Surrogate-model predictions

Q: What does estimated HSE06 give for the F_O–O_i center in low quartz (silica)?
A: The binding energy of the complex for F_O[+1] + O_i[-1] ⇌ (F_O-O_i)[0] (positive = bound) is 3.35 eV.

Q: What does estimated HSE06 give for phosphorus diffusing interstitially in cuprite cuprous oxide (space group Pn-3m, No. 224) (1- charge state)?
A: The migration barrier is 0.8 eV.

Q: What does surrogate HSE06 give for the Mg_C–Mo_C center in 4H-silicon carbide?
A: The binding energy of the complex for Mg_C[-1] + Mo_C[+2] ⇌ (Mg_C-Mo_C)[+1] (positive = bound) is 1.72 eV.

Q: What does ML-estimated HSE06 give for the Br_O–Ti_In center in bixbyite indium oxide?
A: The binding energy of the complex for Br_O[+3] + Ti_In[+1] ⇌ (Br_O-Ti_In)[+4] (positive = bound) is -0.59 eV.

Task: estimate the ML-estimated HSE06 result for the Mn_Hf–Ti_Hf center in zircon-type hafnium silicate (remark: shallow levels aren't counted).
Answer: (-3/-4) CTL above the VBM 7.01 eV

Q: What does ML-estimated HSE06 give for the Al_Hf–Co_i center in monoclinic hafnium oxide (space group P21/c, No. 14) (remark: shallow levels aren't counted)?
A: The (+3/+2) CTL above the VBM is 0.14 eV.

Q: What does estimated HSE06 give for the N_O–V_Zr center in monoclinic zirconia (space group P21/c, No. 14)?
A: The binding energy of the complex for Fermi level at the conduction band minimum (positive = bound) is -0.85 eV.

Task: estimate the estimated HSE06 result for the La_Ga–Li_Ga center in monoclinic gallium oxide.
Answer: binding energy of the complex for La_Ga[0] + Li_Ga[-2] ⇌ (La_Ga-Li_Ga)[-2] (positive = bound) 0.31 eV

Q: What does ML-r2SCAN give for tungsten diffusing interstitially in zinc-blende indium phosphide (space group F-43m, No. 216) (1+ charge state)?
A: The migration barrier is 1.16 eV.

Q: What does estimated HSE06 give for the Se_O–Zr_Al center in alpha-alumina?
A: The binding energy of the complex for Se_O[0] + Zr_Al[-1] ⇌ (Se_O-Zr_Al)[-1] (positive = bound) is 0.73 eV.

Q: What does ML-predicted HSE06 give for the Li_Ga–Sn_Ga center in wurtzite gallium nitride?
A: The binding energy of the complex for Li_Ga[-2] + Sn_Ga[+1] ⇌ (Li_Ga-Sn_Ga)[-1] (positive = bound) is 1.01 eV.

Q: What does surrogate HSE06 give for Sc on Ge's site next to Ta on Ge's site in alpha-quartz GeO2 (space group P3121)?
A: The binding energy of the complex for Sc_Ge[+1] + Ta_Ge[+1] ⇌ (Sc_Ge-Ta_Ge)[+2] (positive = bound) is 0.02 eV.